# Predictions of a model fitted to DFT (not first-principles results)

ML-DFT-r2SCAN run on interface between crystalline Ta3SrN4 and amorphous Al2O3 (remark: a learned potential made the glass) finished: unrelaxed work of separation = 1.5 J/m^2
ML-DFT-r2SCAN run on interface between HfOs and amorphous Al2O3 (remark: a learned potential made the glass) finished: unrelaxed work of separation = 3.3 J/m^2
ML-DFT-r2SCAN run on interface between TaSn3 and amorphous ZrO2 (remark: a learned potential made the glass) finished: unrelaxed work of separation = 0.6 J/m^2
ML-DFT-r2SCAN run on Bi3Zr on amorphous ZrO2 (remark: a learned potential made the glass) finished: unrelaxed work of separation = 1.1 J/m^2